Machine-learning estimates, not calculations

| crystal | symmetry | system | theory | result |
|---|---|---|---|---|
| alpha-tin(II) oxide | P4/nmm | phosphorus-beryllium pair (P$_{O}$–Be$_{i}$) | ML-estimated HSE06 | pairing energy (energy released on pairing) for (P$_{O}$–Be$_{i}$)$^{1+}$ formed from P$_{O}^{1-}$ + Be$_{i}^{2+}$ 0.84 eV |
| α-Al2O3 | R-3c | F on O's site next to interstitial C | ML-estimated HSE06 | pairing energy (energy released on pairing) for Fermi level in the middle of the gap 0.47 eV |
| monoclinic ZrO2 | P21/c | Ga on O's site next to Sn on Zr's site | surrogate HSE06 | pairing energy (energy released on pairing) for (Ga$_{O}$–Sn$_{Zr}$)$^{1-}$ formed from Ga$_{O}^{1-}$ + Sn$_{Zr}^{0}$ 0.96 eV |
| m-hafnium(IV) oxide | - | arsenic-vacancy pair (As$_{Hf}$–V$_{O}$) | surrogate HSE06 | pairing energy (energy released on pairing) for Fermi level at the conduction band minimum 1.81 eV |
| wurtzite gallium mononitride | - | oxygen-cobalt pair (O$_{N}$–Co$_{i}$) | estimated HSE06 | pairing energy (energy released on pairing) for Fermi level in the middle of the gap -0.56 eV |
| bixbyite scandium sesquioxide | - | scandium-tungsten pair (Sc$_{O}$–W$_{Sc}$) | ML-estimated HSE06 | pairing energy (energy released on pairing) for (Sc$_{O}$–W$_{Sc}$)$^{2+}$ formed from Sc$_{O}^{1+}$ + W$_{Sc}^{1+}$ 1.72 eV |
| tetragonal strontium titanium trioxide | I4/mcm | aluminum-nickel pair (Al$_{Sr}$–Ni$_{Ti}$) | ML-predicted HSE06 | pairing energy (energy released on pairing) for (Al$_{Sr}$–Ni$_{Ti}$)$^{1-}$ formed from Al$_{Sr}^{1+}$ + Ni$_{Ti}^{2-}$ 0.18 eV |
| β-gallium sesquioxide | C2/m | arsenic-silicon pair (As$_{Ga}$–Si$_{Ga}$) | surrogate HSE06 | pairing energy (energy released on pairing) for (As$_{Ga}$–Si$_{Ga}$)$^{3+}$ formed from As$_{Ga}^{2+}$ + Si$_{Ga}^{1+}$ -0.57 eV |
| zinc-blende Si$_{0.5}$Ge$_{0.5}$ | F-43m | niobium-sulfur pair (Nb$_{Ge}$–S$_{Ge}$), alloy with ordered site occupancy | estimated HSE06 | pairing energy (energy released on pairing) for (Nb$_{Ge}$–S$_{Ge}$)$^{0}$ formed from Nb$_{Ge}^{0}$ + S$_{Ge}^{0}$ 0.66 eV |
| Cu2O | Pn-3m | C on Cu's site next to Sc on Cu's site | estimated HSE06 | pairing energy (energy released on pairing) for (C$_{Cu}$–Sc$_{Cu}$)$^{2+}$ formed from C$_{Cu}^{1+}$ + Sc$_{Cu}^{1+}$ 0.45 eV |
| 2H-aluminium nitride | - | phosphorus-zinc pair (P$_{N}$–Zn$_{Al}$) | ML-predicted HSE06 | pairing energy (energy released on pairing) for Fermi level at the valence band maximum 3.04 eV |
| quartz-type germanium(IV) oxide | - | molybdenum-phosphorus pair (Mo$_{Ge}$–P$_{Ge}$) | ML-estimated HSE06 | pairing energy (energy released on pairing) for (Mo$_{Ge}$–P$_{Ge}$)$^{1+}$ formed from Mo$_{Ge}^{0}$ + P$_{Ge}^{1+}$ 0.4 eV |